# ML estimates for possibly hypothetical materials

## GaRu2P (Pmmn, no. 59)
ML-r2SCAN results
bulk modulus B: 213 GPa